ML-r2SCAN predicts that AgMgSi [P4/nmm] has a width of the hyperbolic region of 0.001 eV.
ML-r2SCAN predicts that PdCa2Zn5 [I4/mmm] has a width of the hyperbolic region of 0.000 eV.
ML-r2SCAN gives Fe7In6 [R-3m] a width of the hyperbolic region of 0.000 eV.
ML-r2SCAN gives Ba7SrAl24Au8 [C2/m] a width of the hyperbolic region of 0.000 eV.
ML-r2SCAN gives WFe2Rh [I-4m2] a width of the hyperbolic region of 0.000 eV.
ML-r2SCAN predicts that Cr3Rh4Al [R-3m] has a width of the hyperbolic region of 0.000 eV.
ML-r2SCAN gives Ag4SiSb [P4mm] a width of the hyperbolic region of 0.000 eV.
ML-r2SCAN gives W3IrCo3 [Cmcm] a width of the hyperbolic region of 0.000 eV.
ML-r2SCAN gives Ag2Au5Si [Cmcm] a width of the hyperbolic region of 0.000 eV.
ML-r2SCAN gives SrCu4Ag3Sn3 [P2_1/m] a width of the hyperbolic region of 0.000 eV.
ML-r2SCAN predicts that Al7Si3Ag5Ir3 [C2/c] has a width of the hyperbolic region of 0.000 eV.
ML-r2SCAN predicts that La5Ru2Bi [I4/mcm] has a width of the hyperbolic region of 0.000 eV.